Estimates, from a fitted model

# ML-estimated fundamental band gap [electron-volts]; ML-estimated incompressibility [GPa]; ML-estimated Young's modulus [GPa]; ML-estimated highest phonon frequency [cm^-1]
Ag6SbNO4 | 1.38 63 45.0 770
BaMg₂N₂ | 2.32 82 144 510
RbZnAg₅P₂Se₉ | 1.91 36.8 33.8 430
Zn₂P₃Cl | 1.82 55 80 430
Cd₀.₁Zn₀.₉S (P6₃mc) | 3.40 75 82 350
AlSi0.01P0.99 | 2.47 89 123 450
BaLi1.92Na0.08GeS4 | 3.64 41.6 55 470
CrF0.2Cl2.8 (C2/m) | 2.27 23.5 40.1 450